Estimates, from a fitted model

compound | ML-estimated band gap [electron-volts]
VLu0.32Tm0.68O4: 3.64
Ga3 In3 O14 Pb2 Te1: 3.13
Cd$_{0.9}$Bi$_{0.1}$O: 2.51
Cu7 Ge1 O5 Ta1: 1.80
F1 Ir1 Se1 Sr1: 0.92
Al1 Ba2 Na1 S4: 3.86
Ba$_{0.3}$Sr$_{0.7}$CdAs$_2$O$_7$: 4.03
Al7 As4 N3: 1.66
Al$_{0.75}$Ga$_{0.25}$PO$_4$: 7.68
NaTbS$_{1.9}$Se$_{0.1}$: 3.50
Ce4 Ga1 Nd1 S9: 1.80
Ba2 Hg1 S3: 2.43
Al2 Co1 S4: 1.95
Bi4 Cr3 Ga3 Mg1 Te16: 0.25
O3 Ta1 Zn1: 2.95
LiCrTi$_{0.05}$Ge$_{1.95}$O$_6$: 3.22